Estimates, from a fitted model

# ML-estimated cell parameter a [angstroms]; ML-estimated bulk modulus [GPa]; ML-estimated enthalpy of formation [eV per atom]
KIn13 (Fm-3c, no. 226), 11.0, 35.3, -0.08
RbZnFeF6 (Fd-3m, no. 227), 9.3, 54, -2.74
K2RuI6 (Fm-3m), 10.6, 14.3, -0.80
EuFe4H3O12 (Im-3, no. 204), 8.0, 153, -1.56
Mg1.8Ni12.2P7 (P-6, no. 174), 8.8, 173, -0.61
SrCu3Ru4O12 (Im-3), 7.2, 223, -1.29
Ta2W2O11 (R-3m), 5.75, 52, -2.55
Ga8EuFe4 (I4/mmm), 8.4, 105, -0.31
NZnVCl6 (Fd-3m, no. 227), 10.3, 12.9, -1.00
H2SnGe3O9 (P-3c1, no. 165), 7.6, 80, -1.77
K2ZrI6 (Fm-3m, no. 225), 10.9, 11.9, -1.37
Fe2H6Se3O12 (R3c, no. 161), 8.6, 39.7, -1.10
Na2Ti2P2O (I4/mmm), 3.97, 63, -1.45
Sn0.75Se2Br0.25 (P63/mmc, no. 194), 5.94, 26.2, -0.37
Ce3Al12Fe4 (P63/mmc, no. 194), 8.3, 100, -0.43
Rb1.2Cs0.8PdC2 (P-3m1, no. 164), 5.47, 29.5, -0.05